# ML estimates for real and hypothetical materials

Task: estimate the ML-r²SCAN+rVV10 result for W9S16 (101) (Cmcm, orthorhombic).
Answer: estimated electronic band gap of the surface 0.64 eV

Q: What does ML-r²SCAN+U give for NaNiFeF6 (0001) (P-31c, trigonal)?
A: The estimated electronic band gap of the surface is 3.15 eV.

Q: What does ML-r²SCAN+U give for AgCoO2 (01-15) (R-3m, rhombohedral)?
A: The estimated electronic band gap of the surface is 0.85 eV.

Task: estimate the ML-r2SCAN result for AuInCl2 (11-20) (R-3m, rhombohedral).
Answer: estimated electronic band gap of the surface 1.87 eV

Task: estimate the ML-r2SCAN result for SrZrN2 (101) (P4/nmm, tetragonal).
Answer: estimated electronic band gap of the surface 1.53 eV

Q: What does ML-r2SCAN give for ordered Hf0.75Ti0.25O2 (001) (P-1, triclinic)?
A: The estimated electronic band gap of the surface is 3.18 eV.

Task: estimate the ML-r2SCAN result for the (001) surface of ScTaO4 (P2/c).
Answer: estimated electronic band gap of the surface 4.05 eV

Task: estimate the ML-r²SCAN+rVV10 result for NaLuF4 (010) (P2/c, monoclinic).
Answer: estimated electronic band gap of the surface 6.94 eV

Task: estimate the ML-r²SCAN+U result for LiBaPuO5 (11-1) (C2/c, monoclinic).
Answer: estimated electronic band gap of the surface 1.58 eV

Task: estimate the ML-r2SCAN result for the (11-20) surface of Cd4ZnSe5 (R3m).
Answer: estimated electronic band gap of the surface 1.02 eV

Task: estimate the ML-r2SCAN result for Zn2SiO4 (001) (I-42d, tetragonal).
Answer: estimated electronic band gap of the surface 2.70 eV

Task: estimate the ML-r2SCAN result for Cd2Se2 (10-11) (P63/mmc, hexagonal).
Answer: estimated electronic band gap of the surface 0.44 eV

Task: estimate the ML-r2SCAN result for double perovskite La2MgZrO6 (10-1).
Answer: estimated electronic band gap of the surface 4.01 eV

Q: What does ML-r2SCAN give for the (011) surface of AcZrO2N (Pna21)?
A: The estimated electronic band gap of the surface is 2.34 eV.

Task: estimate the ML-r2SCAN result for the (100) surface of Ca4AsNO (I4mm).
Answer: estimated electronic band gap of the surface 1.14 eV

Task: estimate the ML-r²SCAN+U result for the (001) surface of NiMo2O7 (I41/amd).
Answer: estimated electronic band gap of the surface 2.74 eV